RbBiSe2 [R-3m] / ML-r²SCAN+SOC / r2SCAN gap with the coupling: 0.95 eV